According to ML-r2SCAN, quasi-harmonic to first order, CuGa3O6 (C2/m) has a mean linear thermal expansion coefficient at 300 K from r2SCAN of 6 ppm/°C. At the ML-r2SCAN, quasi-harmonic to first order level, Ca23PtHf4O32 (Cmmm, orthorhombic) shows a mean linear thermal expansion coefficient at 300 K from r2SCAN of 10 ppm/°C. At the ML-r²SCAN level, Eu2SnO4 (Cm, monoclinic) shows an average linear thermal expansivity at T = 300 K of 10 ppm/°C. According to ML-r2SCAN, quasi-harmonic to first order, YMg5 (P-62m, hexagonal) has a mean linear thermal expansion coefficient at 300 K from r2SCAN of 18 ppm/°C. According to ML-r2SCAN, quasi-harmonic to first order, aragonite-type LaBO3 has a mean linear thermal expansion coefficient at 300 K from r2SCAN of 11 ppm/°C. According to ML-r2SCAN+U, Lu2Mo2O7 (I4_1/a, tetragonal) has an average linear thermal expansivity at T = 300 K of 9 ppm/°C. According to ML-r2SCAN+rVV10, IrS2 (Pnma) has an average linear thermal expansivity at T = 300 K of 6 ppm/°C. According to ML-r2SCAN, quasi-harmonic to first order, Sr2TeSe (R-3m, rhombohedral) has a mean linear thermal expansion coefficient at 300 K from r2SCAN of 14 ppm/°C.